| Formula | Space group | Functional | Imaginary part of the interband dielectric function at 1 eV |
|---|---|---|---|
| UNi2Ga3 | P6/mmm | ML-r²SCAN | 32.4 |
| Ag₄Zn₅Sn | Immm | ML-r²SCAN | 46.6 |
| PtSn₅ | I4/mcm | ML-r²SCAN | 66 |
| CaMgSc₇Ge₈Pd₇ | Cmmm | ML-r²SCAN | 23.0 |
| BaNi2 | I41/amd | ML-r²SCAN | 24.5 |
| VHo₂Pd | P4/mmm | ML-r²SCAN | 29.9 |
| La₁₂ZrMnFe₄Si₅ | I4̄m2 | ML-r²SCAN | 34.6 |
| IrPt₈ | I4/mmm | ML-r²SCAN | 48.2 |
| La₄Ir₃Al₁₆ | P4/mmm | ML-r²SCAN | 29.6 |
| ordered Zr₂Sn₀.₅Ge₀.₅C | P6̄m2 | ML-r²SCAN | 25.0 |
| Ba₁₆SbAs₈Rh₇C₈ | Amm2 | ML-r²SCAN | 7.4 |
| SrLaAu3 | Cmcm | ML-r²SCAN | 29.7 |
| TiPdSb | C2/m | ML-r²SCAN | 27.5 |
| SrAlBi | I41md | ML-r²SCAN | 15.1 |
| Ti₃Nb₂Mn₃ | Immm | ML-r²SCAN | 38.5 |
| WTi₃ | P4/mmm | ML-r²SCAN | 31.6 |
| PdTl | P2₁3 | ML-r²SCAN | 41.6 |
| SrInZnSi₂ | P1 | ML-r²SCAN | 19.1 |
| FPdGa4 | Cmcm | ML-r²SCAN | 46.0 |
| Ta₄Mn₃MoAs₂C₂ | Pm | ML-r²SCAN | 37.6 |
| EuIr | Pm-3m | ML-r²SCAN | 30.5 |
| Ru₂CaGa | P4/mmm | ML-r²SCAN | 25.2 |
| Bi₂Pd₆Al | P3̄m1 | ML-r²SCAN | 32.9 |
| Ba₆Ir₅O₁₆ | Imm2 | ML-r²SCAN | 4.11 |
| Co2TiSr | P4/mmm | ML-r²SCAN | 23.9 |
| Hf₃FeTiN | P3̄m1 | ML-r²SCAN | 35.2 |
| MgPdCu4 | F-43m | ML-r²SCAN | 29.8 |
| Ca₂Ir₄Pd₃Sb | P4̄m2 | ML-r²SCAN | 44.6 |
| PtCu₆Ag | P4/mmm | ML-r²SCAN | 37.9 |
| Sc₄Au₃Ga | R3̄m | ML-r²SCAN | 13.1 |
| HfTaMoPb | C2/m | ML-r²SCAN | 30.1 |
| Tb₂Ni₂Sn | Immm | ML-r²SCAN | 30.2 |